Rough figures, taken from calculations and perturbed at random

Crystal; System; Method; Charge-neutral pair binding energy [eV]
monoclinic HfO2; Mg on Hf's site next to interstitial Cu; approximate HSE06; 7.07